# Output of a DFT surrogate

- AgCuAl2O4 in P-6m2, hydrogen at an interstitial site, in the growth regime where the defect forms most readily: ML-r2SCAN with HSE06 band edges (remark: further charges may be stable) formation energy with Fermi level at valence band top (charge +1) 0.86 eV
- ErBi2O4Cl in P4/mmm, tellurium dopant on an oxygen site, in the growth regime where the defect forms most readily: ML-r2SCAN with HSE06 band edges (remark: further charges may be stable) formation energy with Fermi level at valence band top (charge +1) 2.32 eV
- ordered Cd0.75Zn0.25Te in P-43m, neodymium dopant on a cadmium site, in the growth regime where the defect forms most readily: ML-r2SCAN+rVV10 with HSE06 band edges (remark: further charges may be stable) formation energy with Fermi level at valence band top (charge +1) 0.45 eV
- Y4Si2O7S3 in I41/amd, F on S's site, in the growth that favours it most: ML-r2SCAN with HSE06 band edges (remark: further charges may be stable) formation energy with Fermi level at valence band top (charge +1) -1.84 eV
- ordered ZnSe0.75S0.25 in R3m, fluorine dopant on a sulfur site, in the growth regime where the defect forms most readily: ML-r2SCAN with HSE06 band edges (remark: further charges may be stable) formation energy with Fermi level at valence band top (charge +1) -0.18 eV
- SrSc2Ge2O8 in P21/c, scandium-on-germanium antisite defect, in the growth regime where the defect forms most readily: ML-r2SCAN with HSE06 band edges (remark: further charges may be stable) formation energy with Fermi level at valence band top (charge +1) 1.86 eV
- LaSb3O9 in Cmcm, chlorine dopant on an oxygen site, in the growth regime where the defect forms most readily: ML-r2SCAN with HSE06 band edges (remark: further charges may be stable) formation energy with Fermi level at valence band top (charge +1) -0.86 eV
- K2Al2Se3Te in C2, Se on Al's site, in the growth that favours it most: ML-r2SCAN with HSE06 band edges (remark: further charges may be stable) formation energy with Fermi level at valence band top (charge +1) 1.14 eV
- KNa2P3O9 in P-1, hydrogen at an interstitial site, in the growth regime where the defect forms most readily: ML-r2SCAN with HSE06 band edges (remark: further charges may be stable) formation energy with Fermi level at valence band top (charge +1) -2.20 eV
- monoclinic double perovskite Sr2InNbO6, lanthanum dopant on a strontium site, in the growth regime where the defect forms most readily: ML-r2SCAN with HSE06 band edges (remark: further charges may be stable) formation energy with Fermi level at valence band top (charge +1) -3.35 eV
- Mg3TeSe2 in Cc, Br on Se's site, in the growth that favours it most: ML-r2SCAN+rVV10 with HSE06 band edges (remark: further charges may be stable) formation energy with Fermi level at valence band top (charge +1) -1.72 eV
- BeHgSi2P4 in I-4, vacant phosphorus site, in the growth regime where the defect forms most readily: ML-r2SCAN+rVV10 with HSE06 band edges (remark: further charges may be stable) formation energy with Fermi level at valence band top (charge +1) 1.47 eV
- Sc3YS6 in Cmc21, vacant yttrium site, in the growth regime where the defect forms most readily: ML-r2SCAN+rVV10 with HSE06 band edges (remark: further charges may be stable) formation energy with Fermi level at valence band top (charge +1) 1.80 eV
- ordered MgSn0.5Ge0.5As2 in I-4, vanadium dopant on a tin site, in the growth regime where the defect forms most readily: ML-r2SCAN+rVV10 with HSE06 band edges (remark: further charges may be stable) formation energy with Fermi level at valence band top (charge +1) 1.51 eV
- Ca2TiO4 in Pnma, native oxygen interstitial, in the growth regime where the defect forms most readily: ML-r2SCAN with HSE06 band edges (remark: further charges may be stable) formation energy with Fermi level at valence band top (charge +1) 1.16 eV
- Al4As2Se3 in Cc, selenium-on-arsenic antisite defect, in the growth regime where the defect forms most readily: ML-r2SCAN with HSE06 band edges (remark: further charges may be stable) formation energy with Fermi level at valence band top (charge +1) -0.93 eV